Rough figures, taken from calculations and perturbed at random

According to approximate r2SCAN meta-GGA, In migration by the interstitial mechanism in ZnTe (F-43m) (zinc-blende, charge +1) (remark: The lowest form's or the saddle's largest moves, in the smaller cell and then in HSE06, add up to over 0.8 Å, so HSE06's value is less sure) has a ΔEm for 3D migration of 0.83 eV. At the approximate HSE06 hybrid DFT level, C on O's site next to Si on Hf's site in HfZrO4 (Pc) (an ordered alloy) shows a charge-state transition level (+2/+1) under the CBM of 1.96 eV.